crystal	symmetry	theory	modulus of elasticity in shear [GPa]
Cd2Ga6S11	P-1	ML-r2SCAN	20